Learned estimates of DFT results (not simulated directly)

- Te solute in Ti at 650 K: ML-r2SCAN meta-GGA free energy of segregation to grain boundaries -0.45 eV
- CsLiGa2Te2Se2 (#11): ML-HSE06 hybrid DFT predicted band gap 2.17 eV